Estimated by a model fitted to DFT

| Formula | Method | Remark | Result |
|---|---|---|---|
| Zn(0001) on O-terminated PdCoO2(0001) (delafossite type) | ML-estimated r²SCAN+rVV10 | this method has passed no lab check, and failed one on pairs that react | separation work 2.86 J m⁻² |
| R-3m Y2C(0001) on Pm-3m MgPd(111) | ML-estimated r²SCAN+rVV10 | - | ideal work of separation (W_sep) 2.71 J m⁻² |
| Fd-3m ZrW2(111) on Pm-3m TiIr3(110) | ML-estimated r²SCAN+rVV10 | - | ideal work of separation (W_sep) 5.96 J m⁻² |
| Fm-3m K2PtCl6(111) deposited on Fd-3m Ge(111) | ML-estimated r²SCAN+rVV10 | - | ideal work of separation (W_sep) 0.65 J m⁻² |